Predictions of a model fitted to DFT for real and hypothetical materials (not simulated directly).

Ge4TeSe3 (Pmn21), interstitial B by an ML model of the study of a defect (r²SCAN+rVV10, against HSE06's band edges) (remark: further charges may be stable) -> defect formation energy at mid-gap under the most favorable growth conditions 2.4 eV
amorphous As12Si9Te79 by ML-r²SCAN+rVV10 (remark: a learned potential made the glass) -> E 18 GPa
Pt3Sn(111)/ML phosphorene by ML-r²SCAN+rVV10 -> rigid work of separation 2.1 J/m2
Ti2CCl2/ML GeS by ML-r²SCAN+rVV10 with HSE06 band edges (remark: this method failed a lab check) -> Schottky barrier Φ_n 1.6 eV
As2La (P21/c), Si_As defect by ML-HSE06 (remark: further charges may be stable) -> acceptor level (0/1-) above E_v 0.1 eV
a-Si0.7P0.3O1.31N0.56/GaN stack by ML-r²SCAN with hybrid band edges (remark: a learned potential made the glass; this method failed a lab check) -> conduction band offset (CBO, Si0.7P0.3O1.31N0.56 minus GaN) 3.7 eV
Th2MgCuO6 (I4/m) by ML-r2SCAN -> ΔE_f -3.1 eV atom⁻¹
MoNbSe(100) surface (P4/nmm) by ML-r2SCAN -> specific surface energy 1.5 J/m2